1. ScCrCo2Si2 (space group Cmc21), (001) surface: ML-RPBE nitrogen adsorption energy calculated with the RPBE functional -1.36 eV
2. AlNbO4(101) slab (space group Pnna, no. 52): an ML model of the study of adsorption in HSE06 (starting from r2SCAN's structures) E_ads of CO (HSE06) -0.39 eV
3. PtAu5V6Sb6(10-11) slab (space group P-3, no. 147): ML-RPBE oxygen adsorption energy calculated with the RPBE functional -0.54 eV
4. Li2Sm2Ti3O10(100) slab (space group P2_1/c, no. 14): ML-RPBE hydrogen adsorption energy calculated with the RPBE functional 0.55 eV
5. Y4GeS3(0001) slab (space group R-3m, no. 166): ML-RPBE nitrogen adsorption energy calculated with the RPBE functional -1.22 eV
6. Ba3Cu4Sn4(111) slab (space group Immm, no. 71): an ML model of the study of adsorption in HSE06 (starting from r2SCAN's structures) E_ads of HCOO (HSE06) -2.56 eV
7. La2YIn (space group I4/mmm), (001) surface: an ML model of the study of adsorption in HSE06 (starting from r2SCAN's structures) E_ads(O) from HSE06 -2.97 eV
8. MnFe2O5(10-1) slab (space group Cc, no. 9): ML-RPBE oxygen adsorption energy calculated with the RPBE functional 2.44 eV